Ni<sub>2</sub>RhPt [I-4m2, #119] | ML-DFT (r2SCAN) | reflectance at the local minimum of the reflection spectrum 67.5 %
Sc<sub>6</sub>NiPd<sub>5</sub> [Cmmm, #65] | ML-DFT (r2SCAN) | reflectance at the local minimum of the reflection spectrum 23.3 %